Estimated by a model fitted to DFT

When S on O's site next to Ti on Al's site in θ-Al2O3 is calculated with ML-estimated HSE06 (remark: shallow levels aren't counted), the energy of the +3/+1 transition above the valence band top is 0.67 eV.